Within an ML model of a learned potential, melt-quenched amorphous Ga0.19Si0.55As0.19S0.07 is found to have a mass density (ρ) of 3.94 g cm⁻³.
monoclinic AuTe5Y6 (C2/m) was studied in ML-r2SCAN+rVV10, where its plasma energy ħω_p equals 2.01 eV.